Surrogate-model predictions

| crystal | functional | ideal work of separation (W$_{sep}$) [J m⁻²] |
|---|---|---|
| hexagonal Co (10$\bar{1}$1) on Na (111) | ML-estimated r2SCAN+rVV10 | 1.49 |